LaPt5 in P6/mmm | ML-DFT-r2SCAN | ε′(633 nm): -6.5
Sc9Ir6PdSe2 in No. 162 | ML-DFT-r2SCAN | spectral reflectance R(λ) at 650 nm: 54.6 %
Pd9Al2Pt in No. 123 | ML-DFT-r2SCAN | density ρ: 11.4 g cm⁻³
Dy2Co2Ga in No. 15 | ML-DFT-r2SCAN (remark: 4f moments left out) | relative change in magnetic moment per unit volumetric strain, (dM/M)/(dV/V): 3.12
K2S(111)/SrHg(110) stack, lattice match 2 | ML-r²SCAN+rVV10 | d_min (film–substrate): 3.02 Å
ScTe2VO6 in No. 146 | ML-r²SCAN+U | effective hole mass along the crystallographic c axis: 8.5 m0
Sn2ClF7 in No. 99 | ML-r²SCAN+rVV10 shifted to the HSE06 gap | n(589 nm): 1.57
Ba4GaTaO8 in No. 160 | ML-r²SCAN with spin–orbit coupling | valence-band spin-splitting energy: 0.14 meV
Cs2Bi2CuS5 in No. 62 | ML-DFT-HSE06 | predicted smallest direct gap: 0.84 eV
TiMn3GaNiHg3 in P4mm | ML-DFT-r2SCAN | net magnetization: 0.005 μB/atom
LaRu2(100)/YPt5(0001) [P6/mmm] stack, lattice match 2 | ML-r²SCAN+rVV10 | work function of LaRu2 minus that of YPt5: -2.14 eV
Mn2CoSi3 in No. 65 | ML-DFT-r2SCAN | unscreened free-carrier plasma energy ħω_p: 3.58 eV
Ba4Ca3Mg in P4/mmm | ML-DFT-r2SCAN | elastic modulus c44: 10.7 GPa
VNi2As3 in No. 26 | ML-DFT-r2SCAN | lowest Drude plasma frequency: 2.20 eV
K3BaBePb2F11 in No. 164 | ML-r²SCAN shifted to the HSE06 gap | refractive index at 589 nm (E ⊥ c): 1.59
Ni3Bi2Mo2O11 in No. 129 | ML-r²SCAN+U | upper limit of the phonon spectrum: 871 cm-1